# Properties predicted by machine learning for materials that may not exist (not calculations)

Cu3Ni8Pt21V7W7 (space group No. 156) was studied in ML-r2SCAN, where its energy of formation equals -0.36 eV per atom.